# Learned estimates of DFT results for real and hypothetical materials (not first-principles results)

Pt₃V₂S₈ [Pbam, No. 55], neutral vacancy on the S sublattice, S-rich conditions / ML-HSE06+D3 / formation energy 2.16 eV
praseodymium niobate [C2/c, No. 15], neutral vacancy on the O sublattice, O-rich conditions / ML-r²SCAN / formation energy 6.05 eV
Ca3Pd2Ga9 [Immm], neutral Ga vacancy, Ga-rich / ML-r²SCAN / formation energy 1.21 eV
KNbTeO6 [P41], neutral O vacancy, O-rich / ML-r²SCAN / formation energy 2.25 eV
bismuth ferrite [Pcca, No. 54], neutral vacancy on the O sublattice, O-rich conditions / ML-r²SCAN / formation energy 3.58 eV
InTeRuO₆ [P2₁/c, No. 14], neutral vacancy on the O sublattice, O-rich conditions / ML-r²SCAN / formation energy 2.69 eV
La₂Sn₂O₅ [Cmme, No. 67], neutral vacancy on the Sn sublattice, Sn-rich conditions / ML-r²SCAN / formation energy 2.43 eV
Ta₂S₃ [P6₃22, No. 182], neutral vacancy on the S sublattice, S-rich conditions / ML-r²SCAN / formation energy 4.09 eV
Sr6Ca8Ti2Al3N15 [Cc], neutral Sr vacancy, Sr-rich / ML-r²SCAN / formation energy 4.31 eV
BiSbS₂ [P2/c, No. 13], neutral vacancy on the Bi sublattice, Bi-rich conditions / ML-r²SCAN / formation energy 0.52 eV
BiNi₂AlO₆ [P1̄, No. 2], neutral vacancy on the Bi sublattice, Bi-rich conditions / ML-r²SCAN / formation energy 6.86 eV
SrMn₂O(PO₄)₂ [C2, No. 5], neutral vacancy on the Mn sublattice, Mn-rich conditions / ML-r2SCAN+U / formation energy 7.64 eV
Sr₃Ca₄Sn₃N₂ [Cmmm, No. 65], neutral vacancy on the N sublattice, N-rich conditions / ML-r²SCAN / formation energy 2.42 eV
Zr₄AgHg₃ [I4/mmm, No. 139], neutral vacancy on the Hg sublattice, Hg-rich conditions / ML-r²SCAN / formation energy 2.03 eV
Fe₂CoPt [Fm3̄m, No. 225], neutral vacancy on the Co sublattice, Co-rich conditions / ML-r²SCAN / formation energy 1.15 eV
boron monosulfide [I4/m, No. 87], neutral vacancy on the B sublattice, B-rich conditions / ML-r2SCAN+rVV10 / formation energy 1.97 eV